Rough figures, taken from calculations and perturbed at random

We ran approximate DFT-r2SCAN on vanadium hopping between interstitial positions in monoclinic hafnium oxide (doubly positive, unpaired electrons: 3) and found that its E_m along [1 0 1] is 2.86 eV.